Estimates for ideal, clean interfaces

At the surrogate r2SCAN+rVV10 level, trigonal ZrSe2(0001) on trigonal Sm2O2S(01-11) shows an ideal work of separation of 0.37 J/m^2. At the surrogate r2SCAN+rVV10 level, a Rh(001)/MnP-type NiGe(111) stack (remark: this method has passed no lab check, and failed one on pairs that react) shows an ideal work of separation of 4.26 J/m^2. At the surrogate r2SCAN+rVV10 level, tetragonal Cu2ZnGeTe4(001) on cubic ScNiSb(100) shows an ideal work of separation of 1.86 J/m^2. According to surrogate r2SCAN+rVV10, monoclinic CuAl(11-2) on cubic Ni3Si(110) has an ideal work of separation of 4.47 J/m^2. According to surrogate r2SCAN+rVV10, P2/c Lu2WO6(001) on I-42d CuAlS2(110) has an ideal work of separation of 1.76 J/m^2. According to surrogate r2SCAN+rVV10, cubic ScSb(100) on cubic LaP(100) (remark: this method failed a lab check: work of separation) has an ideal work of separation of 1.55 J/m^2. At the surrogate r2SCAN+rVV10 level, cubic Ti3InN(110) on hexagonal MnSb(10-10) shows an ideal work of separation of 3.11 J/m^2. At the surrogate r2SCAN+rVV10 level, cubic HoTl(100) on monoclinic CuAl(001) shows an ideal work of separation of 3.18 J/m^2. At the surrogate r2SCAN+rVV10 level, cubic CdSe(100) on cubic GaSb(100) shows an ideal work of separation of 1.04 J/m^2. At the surrogate r2SCAN+rVV10 level, tetragonal Sn(101) on cubic CuAu3(110) shows an ideal work of separation of 2.07 J/m^2. At the surrogate r2SCAN+rVV10 level, Pm-3m BaSnO3(100) on P4/nmm NdOCl(001) shows an ideal work of separation of 0.62 J/m^2. At the surrogate r2SCAN+rVV10 level, cubic GaP(111)A on rhombohedral CdCl2(0001) shows an ideal work of separation of 0.36 J/m^2. According to surrogate r2SCAN+rVV10, tetragonal CuAu(001) on cubic SrCl2(111) (remark: this method failed a lab check: work of separation) has an ideal work of separation of 0.57 J/m^2. At the surrogate r2SCAN+rVV10 level, tetragonal V3B2(100) on tetragonal PbClF(001) (remark: this method failed a lab check: work of separation) shows an ideal work of separation of 1.57 J/m^2. At the surrogate r2SCAN+rVV10 level, cubic YPt3(100) on tetragonal ZnF2(100) (remark: this method failed a lab check: work of separation) shows an ideal work of separation of 1.4 J/m^2. According to surrogate r2SCAN+rVV10, hexagonal VB2(10-12) on cubic ThTe(100) has an ideal work of separation of 4.18 J/m^2.